* BaGaF5 [P212121]: ML-r²SCAN static k value 8.8
* Si3SnGe4S12 [P-1], (-111) surface, from the bulk band edges: ML-HSE06 VBM depth below vacuum 6.13 eV
* Sr5TiSn4(BO3)10 [P-1]: ML-r²SCAN effective mass of holes 9.9 m0
* DyPdGe [Imm2]: ML-r²SCAN intraband plasma frequency 3.04 eV
* Li3GeSe3 [C2/m]: ML-HSE06 predicted bandgap 2.75 eV
* a-Ge37Sn11Te45Se7: ML-r2SCAN+rVV10 (remark: a learned potential made the glass) formation energy per atom -0.01 eV/atom
* ZnS0.1875Se0.8125/Zn0.1875Mg0.8125S on GaAs(001): ML-HSE06 with spin–orbit coupling (remark: this method failed a lab check) conduction-band edge of Zn0.1875Mg0.8125S above that of ZnS0.1875Se0.8125 0.43 eV
* Hf2CH2 [P-3m1]: ML-GGA-PBEsol rigidity modulus 129 GPa
* a-Ge36Se15Ga4Sb13S32: an ML model of a learned potential specific mass 4.23 g/cm³
* Tl4NpS4 [Fddd]: ML-r2SCAN+rVV10 bulk elastic modulus 28.9 GPa
* interface of Al0.8125Ga0.1875As0.0625Sb0.9375 with Al0.8125Ga0.1875As0.125Sb0.875 (substrate: AlP(001)): ML-HSE06 with spin–orbit coupling (remark: this method failed a lab check) valence-band edge of Al0.8125Ga0.1875As0.0625Sb0.9375 above that of Al0.8125Ga0.1875As0.125Sb0.875 0.07 eV
* crystalline Cd3Al on top of HfO2: ML-r²SCAN (remark: a learned potential made the glass; this method failed a lab check) effective work function 3.71 eV
* Pnna BiTaO4(100) with a C2/m MgMoO4(110) overlayer, fit 2: ML-r2SCAN+rVV10 (remark: this method failed a lab check) work of separation W_sep 0.75 J m⁻²
* ZrCr2/H-terminated diamond(110) Schottky contact: ML-r2SCAN with HSE06 band edges (remark: this method failed a lab check) n-type Schottky barrier 4.09 eV
* R-3m NaScO2(10-14) with an I41/a CaWO4(001) overlayer: ML-r2SCAN+rVV10 (remark: this method failed a lab check) work of separation W_sep 0.86 J m⁻²
* Pmc21 InGaN2(010) [wurtzite (10-10)] on P-3m1 La2O3(0001): ML-r2SCAN+rVV10 with HSE06 band edges valence-band edge of InGaN2 above that of La2O3 1.31 eV